This document contains no calculations or measurements, only machine-learned estimates of what each named method would give. Some random noise has been added.

The estimated r2SCAN interfacial segregation energy for substitutional In on the Si site at the plane of contact between Mo2C (ζ-Fe2N type) and SiGe(001) (remark: an idealized interface) is -1.3 eV.
[estimated r2SCAN] The dopant segregation energy (positive if the dopant prefers the semiconductor interior to every interface site) for the Na_i defect at the interface of ZrVSi on Si(110) (remark: an idealized interface) is -0.3 eV.
In this work, the segregation energy per dopant atom for one Fe atom in an interstitial position at an interface site in the VNi2Ga/SiGe(110) stack (remark: an idealized interface) at the estimated r2SCAN level is -1.88 eV.
Based on estimated HSE06, the neutral-pair binding energy for a defect pair in SiGe, ordered as zinc blende (the real alloy is random) with Au at a site normally held by Si next to the Cd_Si substitutional defect is estimated at about 0.77 eV.
The entry for Fe occupying one In site immediately neighbouring Cl occupying one O site in In2O3 records the estimated HSE06 neutral-state binding energy as 0.76 eV.
For the first-neighbour pair formed by Sb occupying one Ge site and one Hf atom in an interstitial position in Ge, estimated HSE06 gives the neutral-state binding energy as about 0.2 eV.
What does estimated r2SCAN give for the relaxed work of adhesion of Ru(0001) in contact with Ta2O5(100) (B-type pentoxide structure) across an interface containing 5.0 H atoms per square nanometre (remark: not checked against measurements)? 0.40 J/m².
Estimated HSE06 puts the pair stabilization energy (energy saved by combining two neutral defects into a neutral complex) for Bi on the N sublattice as a nearest neighbour of the Hf_i defect in Si3N4 (P63/m) at about -0.66 eV.
The estimated r2SCAN prediction for the interfacial segregation energy of Sb substituting for Ge where LaGe meets Ge(001) (remark: an idealized interface) is about -1.2 eV.
As for the Cu(111)-on-LaGaO3(100) (orthorhombic perovskite structure) interface carrying Al at 0.41 monolayer coverage (remark: this method failed a lab check: a work of adhesion's change between two substrates), the relaxed work of adhesion with estimated r2SCAN+rVV10 comes out at 1.98 J/m2.
System: vanadium at an interstitial site held at a monovacancy with three Bi substituted in its first shell in Si (Fd-3m) (remark: all defects neutral); functional: estimated HSE06; incremental interstitial binding energy: 1.6 eV.
Estimated r2SCAN+rVV10 predicts the relaxed work of adhesion for the Mg(0001)/rock salt-type ZrC(001) stack with 5.8 atoms/nm² of Ti between the layers (remark: this method has passed no lab check, and failed one on pairs that react) to be 1.6 J/m2.
What does estimated HSE06 give for the binding energy (neutral pair relative to its separate neutral parts, positive if bound) of an extra Au atom between lattice sites and the Fe-on-Si substitution side by side in zircon, ZrSiO4? 1.6 eV.
Within the estimated HSE06 approximation, the pair binding energy for the C_i defect directly beside interstitial Ru in SnO (P4/nmm) (remark: all defects neutral) takes the value 1.5 eV.
The complex binding energy (sum of the two neutral formation energies minus that of the neutral pair) for Ge containing Y on a host lattice site and the Au_i defect as nearest neighbours, according to estimated HSE06, is 2.5 eV.
Within the estimated r2SCAN approximation, the relaxed work of adhesion for Li(110) on ζ-Fe2N-type Mo2C(111) with B at a coverage of 0.58 ML between them (remark: not checked against measurements) takes the value 3.0 J/m².
Method: estimated r2SCAN; property: impurity-modified work of separation; structure: an overlayer of Ir(111) on BaO-ended cubic perovskite-type BaSnO3(001) with a sheet density of 9.8e14 S atoms per cm² at the buried interface (remark: not checked against measurements); value: 0.2 J/m².
